A fitted model's guesses for materials that may not exist (not calculations).

When tetragonal BaSrIrGaSe<sub>2</sub> (P4/nmm) is calculated with ML-r2SCAN meta-GGA, the calculated density is 6.6 g cm⁻³. When monoclinic Ca<sub>2</sub>GeO<sub>2</sub>S<sub>2</sub> (C2/m) is calculated with ML-r2SCAN meta-GGA, the estimated smallest direct gap is 3.4 eV. When AgAsSe3 (C2/m) is calculated with ML-HSE06 hybrid DFT, the sub-bandgap reflectance is 0.30. When the RuAl(110)/ZnAl<sub>2</sub>S<sub>4</sub>(110) contact is calculated with ML-r2SCAN+rVV10 with HSE06 band edges (remark: this method failed a lab check), the p-type barrier height is 2.3 eV.